Estimates, from a fitted model

Columns: ML-estimated room-temperature thermal conductivity [W/(cm K)]; ML-estimated Debye temperature [K]; ML-estimated melting temperature T_m [kelvin]
cesium silver chloride CsAg<sub>2</sub>Cl<sub>3</sub>: 0.00194 121 600
cobalt germanide CoGe<sub>3</sub> (No. 204): 0.157 386 967
intermetallic NdPr<sub>4</sub>Zn: 0.067 158 993
RbLuW<sub>2</sub>O<sub>8</sub>: 0.0271 292 1543
NaV0.96Cr0.04S2: 0.0286 373 1458
CaMgO<sub>6</sub>Ti<sub>2</sub>: 0.0290 667 1979
Pr2AlBMo3O15: 0.0203 378 1454
Te<sub>5</sub>Se<sub>4</sub>: 0.0151 154 615